Rough figures, taken from calculations and perturbed at random

* SiGe, interstitial Ni atoms in charge state 0, ordered zinc-blende: approximate r2SCAN diffusion barrier (in all three dimensions) 0.62 eV
* Ru [P63/mmc], Mo_Ru–V_Ru pair, hcp: approximate r2SCAN activation energy for migration (in all three dimensions) 2.06 eV
* GaSb [F-43m], interstitial In with charge +1, zinc-blende: approximate HSE06 energy barrier for diffusion (excluding formation) (in all three dimensions) 1.09 eV
* Si, interstitially diffusing C in charge state 0, diamond-cubic: approximate r2SCAN migration barrier (in all three dimensions) 0.46 eV
* rutile SnO2, Zr_int with charge +4: approximate r2SCAN migration energy (along [0 0 1]) 1.77 eV
* Ga2O3, Sn_int^+4, β-phase: approximate HSE06 (remark: r2SCAN's barrier changed by +0.36 eV from the smaller supercell to the larger, so it may not be converged in the cell's size; In r2SCAN a form with the displaced host atom further from the guest, or the host further rearranged, lies up to 0.5 eV below the lowest compact form) migration barrier (along [0 0 1]) 1.22 eV
* zinc-blende CdTe, Si(i) with charge 0: approximate HSE06 activation energy for migration (in all three dimensions) 0.59 eV
* BN [P63/mmc], Ta migration by the interstitial mechanism, hexagonal, charge +2, unpaired electrons: 3: approximate r2SCAN migration energy (within the (0 0 1) plane) 1.33 eV
* rhombohedral LaAlO3, interstitial Ru atom in the +1 charge state, unpaired electrons: 1: approximate r2SCAN long-range migration barrier (in all three dimensions) 1.89 eV
* La2O3, Ta atom at an interstitial site in the +5 charge state, hexagonal: approximate r2SCAN migration enthalpy (within the (0 0 1) plane) 1.86 eV
* ZnS [F-43m], Ga_Zn + V_Zn complex carrying total charge -1, zinc-blende: approximate r2SCAN migration enthalpy (in all three dimensions) 1.71 eV
* HfO2 [Pca21], Fe migration by the interstitial mechanism, polar orthorhombic, charge +3, unpaired electrons: 1: approximate HSE06 (remark: If the spin changes on the way, to 5 unpaired electrons, the barrier in r2SCAN could be as low as 2.20 eV; If the spin changes on the way, to 5 unpaired electrons, the barrier in HSE06 could be as low as 2.04 eV; If the spin changes on the way, to 3 unpaired electrons, the barrier in r2SCAN in the smaller cell could be as low as 2.30 eV) long-range migration barrier (along [0 0 1]) 3.13 eV
* GeO2 [P3121], B interstitial in the +1 charge state, α-quartz: approximate HSE06 rate-limiting migration barrier (in all three dimensions) 3.02 eV